ML-r2SCAN predicts that S2 Sc1 Tl1 (#194) (T = 300 K) has an isotopically pure lattice thermal conductivity of 2.14 W/(m K).
ML-r2SCAN predicts that Ca1 K1 O9 P3 (#188) (T = 300 K) has an isotopically pure lattice thermal conductivity of 1.28 W/(m K).
ML-r2SCAN gives Hg3 O6 W1 (#148) a mean lattice thermal conductivity with one isotope of each element at 300 K by the Boltzmann equation in r2SCAN of 1.68 W/(m K).
ML-r2SCAN+rVV10 gives Ag3 P2 Rb3 (#166) a mean lattice thermal conductivity with one isotope of each element at 300 K by the Boltzmann equation in r2SCAN of 0.85 W/(m K).